Properties predicted by machine learning for possibly hypothetical materials

- C20H12F4Pu2 in P3: ML-r2SCAN+rVV10 energy separation between the two highest valence bands 0.015 eV
- I4/mmm SnF4(001) on Pnma GeSe(001): ML-r2SCAN+rVV10 interface dipole (ID) 1.97 eV